ML-r2SCAN with HSE06 band edges gives a C-on-P substitution (C_P) in CdP2 (cadmium diphosphide) [No. 96] (in the growth that favours it most) (remark: further charges may be stable) a formation energy at the VBM for charge state +1 of 2.40 eV.
ML-r2SCAN+rVV10 with HSE06 band edges predicts that an Al-on-P substitution (Al_P) in ordered Sr0.5Ca0.5P [No. 189] (in the growth that favours it most) (remark: further charges may be stable) has a formation energy at the VBM for charge state +1 of 2.50 eV.
ML-r2SCAN+rVV10 with HSE06 band edges predicts that a missing Se atom (v_Se) in Be2Zn8In3SbSe16 [No. 11] (in the growth that favours it most) (remark: further charges may be stable) has a formation energy at the VBM for charge state +1 of 1.35 eV.
ML-r2SCAN with HSE06 band edges gives C on N's site in MgGa2SiN4 [I-42m] (in the growth that favours it most) (remark: further charges may be stable) a formation energy at the VBM for charge state +1 of 1.94 eV.
ML-r2SCAN with HSE06 band edges predicts that a Se-on-O substitution (Se_O) in ordered In1.5Ga0.5O3 [No. 206] (in the growth that favours it most) (remark: further charges may be stable) has a formation energy at the VBM for charge state +1 of 1.06 eV.
ML-r2SCAN with HSE06 band edges gives the H interstitial (H_i) in YPtSb (yttrium platinum antimonide) [No. 216] (in the growth that favours it most) (remark: further charges may be stable) a formation energy at the VBM for charge state +1 of 1.69 eV.
ML-r2SCAN with HSE06 band edges predicts that a native As interstitial (As_i) in ordered Ga0.875Al0.125As [No. 216] (in the growth that favours it most) (remark: further charges may be stable) has a formation energy at the VBM for charge state +1 of 3.03 eV.
ML-r2SCAN+rVV10 with HSE06 band edges gives O at a substitutional site (O_P) in P (phosphorus) [No. 2] (in the growth that favours it most) (remark: further charges may be stable) a formation energy at the VBM for charge state +1 of 1.43 eV.
ML-r2SCAN with HSE06 band edges predicts that the H interstitial (H_i) in Gd4Si2O7S3 [No. 141] (in the growth that favours it most) (remark: further charges may be stable) has a formation energy at the VBM for charge state +1 of -0.34 eV.
ML-r2SCAN with HSE06 band edges predicts that interstitial O in Zn4OS3 [Pmn21] (in the growth that favours it most) (remark: further charges may be stable) has a formation energy at the VBM for charge state +1 of 1.51 eV.
ML-r2SCAN with HSE06 band edges gives a missing In atom (v_In) in CuInSe2 (copper indium diselenide) [No. 122] (in the growth that favours it most) (remark: further charges may be stable) a formation energy at the VBM for charge state +1 of 2.10 eV.
ML-r2SCAN with HSE06 band edges predicts that Hf on Ta's site in Ca4Ta2O9 [P21/c] (in the growth that favours it most) (remark: further charges may be stable) has a formation energy at the VBM for charge state +1 of 0.59 eV.
ML-r2SCAN with HSE06 band edges predicts that a native Cu interstitial (Cu_i) in Cu2GeS3 (copper germanium sulfide) [No. 36] (in the growth that favours it most) (remark: further charges may be stable) has a formation energy at the VBM for charge state +1 of 0.81 eV.
ML-r2SCAN with HSE06 band edges gives a Co-on-Sr substitution (Co_Sr) in CaSrSi [No. 62] (in the growth that favours it most) (remark: further charges may be stable) a formation energy at the VBM for charge state +1 of 2.18 eV.
ML-r2SCAN with HSE06 band edges gives interstitial O in Zn2OS [I-42d] (in the growth that favours it most) (remark: further charges may be stable) a formation energy at the VBM for charge state +1 of 1.36 eV.
ML-r2SCAN+rVV10 with HSE06 band edges predicts that the H interstitial (H_i) in AgInP2Se6 [No. 163] (in the growth that favours it most) (remark: further charges may be stable) has a formation energy at the VBM for charge state +1 of 0.53 eV.
ML-r2SCAN with HSE06 band edges gives a F-on-O substitution (F_O) in ordered In0.5Ga1.5O3 [No. 2] (in the growth that favours it most) (remark: further charges may be stable) a formation energy at the VBM for charge state +1 of -2.84 eV.
ML-r2SCAN+rVV10 with HSE06 band edges predicts that a missing Se atom (v_Se) in ordered In4HgAs4Se0.875S0.125 [No. 143] (in the growth that favours it most) (remark: further charges may be stable) has a formation energy at the VBM for charge state +1 of 1.18 eV.
ML-r2SCAN with HSE06 band edges predicts that a Cl-on-O substitution (Cl_O) in BaZn2Si2O7 [No. 31] (in the growth that favours it most) (remark: further charges may be stable) has a formation energy at the VBM for charge state +1 of -1.54 eV.
ML-r2SCAN with HSE06 band edges gives a native Se interstitial (Se_i) in ordered Mg0.25Zn0.75Se [No. 121] (in the growth that favours it most) (remark: further charges may be stable) a formation energy at the VBM for charge state +1 of 1.43 eV.
ML-r2SCAN+rVV10 with HSE06 band edges gives a Pt-on-Cd substitution (Pt_Cd) in Cd3BeSe4 [No. 215] (in the growth that favours it most) (remark: further charges may be stable) a formation energy at the VBM for charge state +1 of 1.24 eV.
ML-r2SCAN+rVV10 with HSE06 band edges gives a Se antisite on the Cd site (Se_Cd) in ordered Cd0.5Zn0.5Se [No. 122] (in the growth that favours it most) (remark: further charges may be stable) a formation energy at the VBM for charge state +1 of 1.04 eV.
ML-r2SCAN with HSE06 band edges gives a native O interstitial (O_i) in NaPaO3 [No. 12] (in the growth that favours it most) (remark: further charges may be stable) a formation energy at the VBM for charge state +1 of 1.08 eV.
ML-r2SCAN with HSE06 band edges predicts that the H interstitial (H_i) in GaB4As5 [No. 119] (in the growth that favours it most) (remark: further charges may be stable) has a formation energy at the VBM for charge state +1 of 2.01 eV.